Surrogate-model predictions

silicon, Ni interstitial beside interstitial N by estimated HSE06 → association energy for N_i(-1) + Ni_i(0) → N_i–Ni_i(-1) 0.86 eV
m-HfO2, oxygen vacancy paired with interstitial manganese by ML-estimated HSE06 → binding energy (positive if they attract) (Fermi level at the host's own trapped hole's level) -1.87 eV